# Estimates from a network trained on simulations for real and hypothetical materials

formula & theory & remark & formation energy [eV/atom] \\
\hline
a-Ga–Ge–Se–S (12 at.% Ga, 20 at.% Ge, 11 at.% Se and 57 at.% S) & ML-r2SCAN+D3 & a learned potential made the glass & -0.34 \\
amorphous silicon yttrium oxynitride (Si$_{0.89}$Y$_{0.11}$O$_{1.228}$N$_{0.478}$) & ML-r²SCAN & a learned potential made the glass & -2.39 \\
amorphous silicon yttrium oxynitride (Si$_{0.91}$Y$_{0.09}$O$_{0.977}$N$_{0.652}$) & ML-r²SCAN & a learned potential made the glass & -2.14 \\
amorphous silicon magnesium oxynitride (Si$_{0.9}$Mg$_{0.1}$O$_{1.114}$N$_{0.524}$) & ML-r²SCAN & a learned potential made the glass & -2.22 \\
a-Ge–Si–Sb–Te–Se (38 at.% Ge, 14 at.% Si, 12 at.% Sb, 27 at.% Te and 9 at.% Se) & ML-r2SCAN+D3 & a learned potential made the glass & 0.04 \\
amorphous Sb95Mg5 oxide & ML-r²SCAN & a learned potential made the glass & -1.81 \\
amorphous Al53As45La2 oxide & ML-r²SCAN & a learned potential made the glass & -2.61 \\
amorphous gallium aluminum scandium oxynitride (Ga$_{0.85}$Al$_{0.12}$Sc$_{0.03}$O$_{1.306}$N$_{0.129}$) & ML-r²SCAN & a learned potential made the glass & -2.24 \\
amorphous gallium aluminum yttrium oxynitride (Ga$_{0.66}$Al$_{0.22}$Y$_{0.12}$O$_{1.39}$N$_{0.073}$) & ML-r²SCAN & a learned potential made the glass & -2.52 \\
amorphous Ga40Si21Te34Se5 & ML-r2SCAN+D3 & a learned potential made the glass & -0.22 \\
amorphous Al42Mg37Ge10Ti11 oxide & ML-r²SCAN & a learned potential made the glass & -2.94 \\
amorphous Se80Al20 oxynitride with 5% N & ML-r²SCAN & a learned potential made the glass & -1.74 \\
amorphous Ge31Sb43Te17Se9 & ML-r2SCAN+D3 & a learned potential made the glass & 0.03 \\
a-Ti$_{0.47}$Si$_{0.42}$La$_{0.11}$O$_{x}$ & ML-r²SCAN & a learned potential made the glass & -3.05 \\
a-Ge–Si–Se (37 at.% Ge, 12 at.% Si and 51 at.% Se) & ML-r2SCAN+D3 & a learned potential made the glass & -0.17 \\
amorphous germanium aluminum oxynitride (Ge$_{0.63}$Al$_{0.37}$O$_{1.606}$N$_{0.14}$) & ML-r²SCAN & a learned potential made the glass & -2.31 \\